Task: estimate the ML-HSE06 hybrid DFT result for the (1 0 5) surface of In2Ba3O5Cl2 in I4/mmm (from the bulk band edges).
Answer: valence band maximum below the vacuum level 4.6 eV

Task: estimate the ML-r2SCAN meta-GGA result for Ag3Ge2 in Pmma.
Answer: formation energy from the elements 0.2 eV atom⁻¹

Q: What does ML-r2SCAN meta-GGA give for the (1 0 0) surface of Ti8GaAs4 in I4/m?
A: The E_vac − EF is 3.9 eV.

Q: What does ML-HSE06 + SOC give for Cd0.1875Mg0.8125S/GaAs on GaAs(001) (remark: this method failed a lab check)?
A: The electron barrier from Cd0.1875Mg0.8125S into GaAs is -0.3 eV.

Q: What does ML-r2SCAN meta-GGA give for NbTi3B11O14 in Pmna (300 K)?
A: The isotopically pure lattice thermal conductivity is 21 W/m-K.

Q: What does ML-r2SCAN meta-GGA give for SnGeSi2 in I-42d (temperature: 300)?
A: The average lattice thermal conductivity κL at 300 K without isotope scattering (Boltzmann transport equation, r2SCAN) is 72 W/m-K.

Q: What does ML-r2SCAN meta-GGA give for hafnium pyroarsenate in C2?
A: The conduction-band effective mass is 0.6 m_e.

Task: estimate the ML-r2SCAN+rVV10 result for amorphous (WO3)0.48(ZrO2)0.29(TiO2)0.23 (remark: a learned potential made the glass).
Answer: gravimetric density 5.3 g cm⁻³

Task: estimate the ML-r2SCAN+rVV10 result for amorphous Hf0.43Zr0.34Al0.23O1.69N0.13 (remark: a learned potential made the glass).
Answer: ΔE_form -3.4 eV atom⁻¹

Q: What does ML-r2SCAN+rVV10 with HSE06 band edges give for the trigonal Mg4Ta2O9(0001)/β-Ba2TiO4(10-1) interface?
A: The hole barrier from Mg4Ta2O9 into Ba2TiO4 is -0.4 eV.

Task: estimate the ML-HSE06 + SOC result for Ge/In0.1875Ga0.8125As on Si0.5Ge0.5(001) (remark: this method failed a lab check).
Answer: electron barrier from Ge into In0.1875Ga0.8125As -0.2 eV

Task: estimate the ML-r2SCAN meta-GGA result for a neutral missing N atom (V_N) in Mo8Sc3N16 in R-3m (N-rich chemical potentials).
Answer: defect formation energy 0.0 eV

Task: estimate the ML-r2SCAN meta-GGA result for Be2Th2Li4C7 in P4mm.
Answer: incompressibility 103 GPa

Task: estimate the ML model of a dielectric-dependent hybrid + SOC result for the Ba0.5Sr0.5Sn0.25Ge0.75O3/PbSnO3 heterojunction on a (001) Ba0.5Pb0.5Zr0.5Ti0.5O3 substrate (remark: this method failed a lab check).
Answer: hole barrier from Ba0.5Sr0.5Sn0.25Ge0.75O3 into PbSnO3 -0.3 eV

Q: What does ML-r2SCAN+rVV10 give for CaSrH4 in Pnma?
A: The hole effective mass is 1.1 m_e.

Task: estimate the ML-r2SCAN+D3 result for amorphous As28Sb5Se32Te35 (remark: a learned potential made the glass).
Answer: energy of formation per atom 0.0 eV atom⁻¹